Output of a DFT surrogate for materials that may not exist (not calculations)

Compound & Space group & System & Theory & Electron affinity [eV] \\
\hline
(001) CuRhSe$_{4}$Sn surface & Imma & from the bulk band edges & ML-r2SCAN & 4.89 \\
(20-1) S$_{4}$SnY$_{2}$ surface & C2/m & from the bulk band edges & ML-r²SCAN+rVV10 & 3.69 \\
CdAlAsS & I212121 & (110) surface, from the bulk band edges & ML-r2SCAN & 4.05 \\
SrSe (strontium selenide) & Fm-3m & (110) surface, from the bulk band edges & ML-r²SCAN+rVV10 & 2.18 \\